Estimates, from a fitted model

For each compound: ML-estimated band-gap energy [electron volts]; ML-estimated atomic volume Ω [Å³]
Sr3CaSn2S6 | 2.2 25.6
FeS0.94Se0.06 | 0.75 15.85
Y2SiTeO4 | 2.7 15.17
LiBiW2Se4S2 | 0.8 22.1
Ga0.64In0.36Sb | 0.44 30.4
Cs0.92K0.08InS2 | 3.4 31.8
Te0.71Se0.29 | 0.70 31.1
CsGe3S14Sr6Y | 3.1 25.6
AlCrInSb4 | 0.22 26.7
Rb2AsCl3F2 | 3.8 26.1
Cu1.7Ni0.3O | 2.4 12.35
Cd0.88Hg0.12Se | 1.2 28.1
DyCuPSe3 | 1.7 22.7
Sm0.7Nd0.3PO4 | 7.4 12.31
Ga0.75In0.25Cu0.78Se2 | 1.4 22.8
Al0.97Ga0.03P | 2.5 20.5
La1.8Sr0.2O3 | 5.4 16.65
CaGe4Pd4O13 | 1.6 10.63
Ba5Sb3Te8Cl3 | 1.1 35.4
RbEuBiS3 | 1.2 28.9
Sm2TeO6 | 4.0 13.74
Pb0.95Sr0.05O | 2.4 19.65
Mg11SnGeSb4P6 | 1.1 24.0
Cs2Se | 3.3 44.1
Mg0.23Mn0.77SiN2 | 3.7 10.92
Mn0.68Zn0.32SiN2 (Pna2_1) | 3.6 10.76
SrLi4(NO3)2 | 3.1 11.16
BaNd2O4 | 4.6 16.95
Co5Re2Ge2O16 | 2.3 11.98
Ca1.8Sn0.2GeO4 | 4.7 14.14
Cd0.89Cu0.11O (Fm-3m) | 2.2 13.13
Ca0.975La0.025TiO3 | 3.3 11.28